Surrogate-model predictions

* P4/mmm MnPt(101) on Fm-3m KH(100): ML-predicted r2SCAN+rVV10 (remark: this method failed a lab check: work of separation) work per unit area to separate the interface into two free surfaces 0.87 J m-2
* Pm-3m HfIr3(100) on Cmcm NbB(111): ML-predicted r2SCAN+rVV10 work per unit area to separate the interface into two free surfaces 6.22 J m-2